# A fitted model's guesses for materials that may not exist

Compound; Space group; System; Functional; Remark; Result
PrPt2; Cmmm; -; ML-r2SCAN, quasi-harmonic to first order; -; mean linear thermal expansion at 300 K by r2SCAN 10 10⁻⁶/K
EuReH9; P6_3/mmc, No. 194; (10-10) surface plane, from the bulk band edges; ML-HSE06; -; ionization potential 4.3 eV
Yb on AlGaN2(000-1); -; -; ML-r2SCAN; -; interface energy 0.0 J/m²
Li11ZrAs5; Cm, No. 8; -; ML-r2SCAN+rVV10; -; electron effective mass 0.8 m_e
MgVS2; R-3m; (11-20) surface, from the bulk band edges; ML-HSE06; -; ionization potential 4.9 eV
P63/mmc Be(0001) on Cmc21 K2S3(010); -; -; ML-r2SCAN+rVV10 with HSE06 band edges; this method failed a lab check; electron barrier 1.0 eV
monolayer PdSe2 on TaC(100); -; -; ML-r2SCAN+rVV10; -; unrelaxed work of separation 1.5 J/m²
Al7BN8; Cm, No. 8; B and Al on each other's sites, charge: 0; ML-r2SCAN; -; energy to exchange two nearby atoms 0.3 eV
Sc2Cu4Bi2Te3Se3S2; C222, No. 21; neutral vacant Cu site, Cu-rich; ML-r2SCAN; -; formation energy 0.2 eV
Ge3Co; Cmcm, No. 63; -; ML-PBEsol; -; formation energy -0.1 eV/atom
Mn8Ta16O33; Pm, No. 6; -; ML-r2SCAN+U; -; predicted band gap 0.4 eV
La2Y8In10Sn; I4mm, No. 107; -; ML-r2SCAN; -; predicted band gap 0.0 eV
bcc chromium; -; dilute As solute; ML-r2SCAN; -; heat of solution from its element 0.5 eV
Sc2CoO4; I4/mmm, No. 139; -; ML-r2SCAN+U and HSE06; -; static dielectric constant 39
Rb3LiBr4; R-3c, No. 167; -; ML-HSE06; -; predicted band gap 5.3 eV
Mg2SbAsH2O6; Cc, No. 9; -; ML-r2SCAN+rVV10; -; electron effective mass 1.0 m_e